Neural-network predictions.

La$_3$V$_3$B$_9$AsO$_{28}$ (Cm, No. 8), lanthanum vacancy diffusion, ion charge: 3, path: the easiest / ML-r2SCAN on a learned potential's paths / migration energy 2.67 eV
amorphous Hf$_{0.6}$B$_{0.4}$O$_{1.8}$–GaN interface / ML-r2SCAN with hybrid band edges (remark: a learned potential made the glass; this method failed a lab check) / band offset CBM(Hf$_{0.6}$B$_{0.4}$O$_{1.8}$) − CBM(GaN) 2.59 eV
ErCuPb (F-43m) / ML-r²SCAN / shear modulus of elasticity 52 GPa
Ga(010)–CuAlO$_2$(01$\bar{1}$2) interface / ML-r2SCAN+rVV10 (remark: this method failed a lab check) / interfacial cleavage energy 0.90 J/m²
Mg5Sc3Be2In2Si6 (Amm2) / ML-r²SCAN / estimated VBM–CBM gap 0.00 eV
Fm$\bar{3}$m Ag(110)/Fm$\bar{3}$m Co$_2$FeSi(110) interface / ML-r2SCAN+rVV10 (remark: this method failed a lab check) / work of separation (WoS) 2.49 J/m²
Hf (P6$_3$/mmc, No. 194), isolated V solute atom / ML-r²SCAN / enthalpy of solution from the pure element 0.61 eV
non-crystalline Sc$_{0.49}$Al$_{0.33}$Ta$_{0.18}$O$_x$ / ML-r²SCAN (remark: a learned potential made the glass) / estimated band gap including tail states 3.96 eV
ZnGa$_2$Te$_4$ (I$\bar{4}$, No. 82) / ML-r²SCAN (remark: without LO-TO splitting) / highest optical phonon frequency at Γ 215 cm-1
As$_2$P$_9$ (C2/c, No. 15), arsenic vacancy defect / ML-r2SCAN with HSE06 band edges (remark: further charges may be stable) / (0/-) acceptor level above the valence band 0.78 eV
InOF (P4/nmm, No. 129), oxygen vacancy defect / ML-HSE (remark: further charges may be stable) / (+/0) donor level above the valence band 2.84 eV
Ti5Ga6Cu4Ni2 (Immm), (011) surface / ML-r²SCAN / γ$_{surf}$ 1.76 J/m²
Ca$_5$In$_2$Sb$_2$ (Cmce, No. 64) / ML-r²SCAN / ΔE$_f$ -0.87 eV per atom
Li$_{13}$Cr$_3$Ru$_3$Pt(1 0 3) surface (P4/mmm, No. 123) / ML-r²SCAN / work function φ 3.02 eV
non-crystalline hafnium tellurium oxide (Te/(Hf+Te) = 0.25) / ML-r²SCAN (remark: a learned potential made the glass) / static k value 18.1
Al$_x$Ga$_{1-x}$N (x = 0.1875)/In$_{0.3125}$Al$_{0.625}$Ga$_{0.0625}$N interface grown on In$_{0.125}$Ga$_{0.875}$N(0001) / ML-HSE06 + spin-orbit coupling (remark: this method failed a lab check) / band offset VBM(Al$_{0.1875}$Ga$_{0.8125}$N) − VBM(In$_{0.3125}$Al$_{0.625}$Ga$_{0.0625}$N) -0.01 eV
CaLiScF6 (P42nm) / ML-r²SCAN / ε$_s$ 8.0
Ti3SnO8 (P2) / ML-r²SCAN / ΔE$_f$ -2.94 eV per atom
ZrMo2O7 (Cmmm) / ML-HSE / estimated VBM–CBM gap 0.03 eV
CaAg2SnSbBi4 (P1), (001) surface / ML-r2SCAN+rVV10 / γ$_{surf}$ 0.50 J/m²
Zr$_9$CoPd$_9$In$_8$Ba(0001) surface (P31m, No. 157) / ML-r²SCAN / γ$_{surf}$ 1.10 J/m²
Tl$_2$Sn$_2$TeS$_4$(3 1 $\bar{1}$) surface (C2/c, No. 15) / ML-r2SCAN+rVV10 / valence band maximum below the vacuum level 5.59 eV
Cu$_2$CoSnS$_4$ (I$\bar{4}$, No. 82) / ML-r²SCAN / ε$_∞$ 10.8
LaRuRh$_2$B (P4/mmm, No. 123), neutral boron vacancy defect, μ_B at the B-rich limit / ML-r²SCAN / energy of formation 1.66 eV